Approximate values from a learned model for known or invented materials

ML-r2SCAN+rVV10 with HSE06 band edges run on film of Ag(100) on CaPdF6(01-12) (remark: this method failed a lab check) finished: hole injection barrier = 3.55 eV